Learned estimates of DFT results for possibly hypothetical materials.

| Crystal | Theory | Remark | Energy of formation (E$_{form}$) [eV/atom] |
|---|---|---|---|
| a-Ge–Si–Te–Se (30 at.% Ge, 14 at.% Si, 14 at.% Te and 42 at.% Se) | ML-r2SCAN+D3 | a learned potential made the glass | -0.2 |